Bi5InNb (space group R-3m) / ML-r²SCAN+rVV10 / CIE L*: 83.2
Bi3CuAg2 (space group P4/nmm) / ML-r²SCAN / CIE L*: 84.9
Pt4FeMn (space group P4/mmm) / ML-r²SCAN / CIE L*: 83.5
NiLaSb2 (space group I4/mmm) / ML-r²SCAN / CIE L*: 72.1
TaAgS2 (space group P6_3/mmc) / ML-r²SCAN / CIE L*: 66.0
LaGe6Cr5 (space group Fddd) / ML-r²SCAN / CIE L*: 76.4
CrMoV2 (space group R-3m) / ML-r²SCAN / CIE L*: 81.9
CuRhCoGe (space group F-43m) / ML-r²SCAN / CIE L*: 79.4
Y2Pt3Si (space group Pc) / ML-r²SCAN / CIE L*: 75.7
Sn3Hg5 (space group Cmmm) / ML-r²SCAN / CIE L*: 91.2
Sn3WCu12 (space group Pmmm) / ML-r²SCAN / CIE L*: 83.1
Pd4Sn6In2Ca3Sr (space group Fm-3m) / ML-r²SCAN / CIE L*: 79.2